All results below come from a machine-learned surrogate that estimates what the named method would give; none is a calculation or measurement. Some random noise has been added.

Entry for one N atom in place of a host Si atom at the interface that Si(111) forms with Hf3Si2 (remark: an idealized interface): ML-predicted r2SCAN segregation energy (negative when the best interface site is more stable than a site inside the semiconductor) = -3.0 eV.
The ML-predicted r2SCAN data give the interface segregation energy (lowest-energy interface site minus semiconductor bulk site) for an extra Pd atom between lattice sites at the plane of contact between CaGe (CrB type) and SiGe(001) (remark: an idealized interface) as -1.1 eV.
When the Pd_i defect at the junction of amorphous SiO2 and Ge(001) (remark: an idealized interface; a learned potential made the glass) is treated with ML-predicted r2SCAN, the segregation energy (best interface site versus semiconductor bulk, negative values favour pile-up) is about -0.33 eV.
We consider the Sc interstitial at the Rh/Si(111) interface (remark: an idealized interface), for which the ML-predicted r2SCAN best-site segregation energy (interface minus semiconductor interior) is -2.99 eV.
Turning to the NbB2/Ge(001) interface with the C_Ge substitutional defect (remark: an idealized interface), the ML-predicted r2SCAN segregation energy amounts to about -1.87 eV.
For a single W interstitial at the interface between Al and Si(110) (remark: an idealized interface), we find the ML-predicted r2SCAN solute segregation energy (energy with the dopant at its preferred interface site less that with it in the semiconductor) to be -3.8 eV.
